Compound	Space group	Case	Functional	Remark	Result
amorphous Sr56Al26Si16Ti2 oxide	-	-	an ML model of a learned potential	-	density (d) 3.80 g/cm³
R-3m CuCrO2(01-12) on P-3m1 La2O3(0001)	-	-	ML-r2SCAN+rVV10	this method failed a lab check	interfacial work of separation 1.27 J m⁻²
Rh2Ge deposited on SiGe(001)	-	-	ML-DFT-r2SCAN	-	interface energy per unit area -0.09 J m⁻²
amorphous Hf73Al23Ta4 oxide	-	-	ML-DFT-r2SCAN	a learned potential made the glass	static dielectric constant ε0 17.1
tetragonal ordered Cd0.75Zn0.25Ge0.5Si0.5As2	P-4, tetragonal	-	ML-DFT-HSE06	-	estimated Eg 1.08 eV
rhombohedral silver bismuth sulphide	R-3m, rhombohedral	N-for-S substitution, at the defect's most favorable μ limit	ML-r2SCAN with HSE06 band edges	further charges may be stable	midgap formation energy 3.08 eV
tetragonal Zr2NbTe6Cl3 (100)	I-4, tetragonal	-	ML-r2SCAN+rVV10	-	electron work function 5.16 eV
monoclinic gallium(III) arsenate	C2/m, monoclinic	Si-for-Ga substitution, at the defect's most favorable μ limit	ML-r2SCAN with HSE06 band edges	further charges may be stable	midgap formation energy 0.29 eV
cubic ScFeW2 (311)	Fm-3m, cubic	-	ML-DFT-r2SCAN	-	electron work function 3.46 eV
CuPbO2	P-4m2	-	ML-DFT-r2SCAN	-	estimated Eg 0.62 eV
a-Lu–Sc–Al–O (33.6 at.% Lu, 3.2 at.% Sc, 3.2 at.% Al and 60 at.% O)	-	-	ML-DFT-r2SCAN	a learned potential made the glass	static dielectric constant ε0 15.1
Mg3N2	Ia-3	Li on Mg's site	an ML model of the study of a defect (r2SCAN, against HSE06's band edges, with one trapped carrier's self-interaction removed)	further charges may be stable	E_form (mid-gap Fermi level, growth conditions favoring the defect) 1.48 eV
tetragonal BaCe2ZnS5	I4/mcm, tetragonal	Cu-for-Zn substitution, at the defect's most favorable μ limit	ML-r2SCAN with HSE06 band edges	further charges may be stable	midgap formation energy -0.22 eV
orthorhombic La3Ag7Tl4 (130)	Immm, orthorhombic	-	ML-DFT-r2SCAN	-	electron work function 3.57 eV
tetragonal Ba2Sr2BeO5	I-42m, tetragonal	Sr self-interstitial	ML-DFT-HSE06	further charges may be stable	(+/0) level relative to the valence band maximum 4.13 eV
tetragonal Ca2Ti7O16	P-4b2, tetragonal	Ca vacancy defect	ML-r2SCAN with HSE06 band edges	further charges may be stable	(+/0) level relative to the valence band maximum 1.26 eV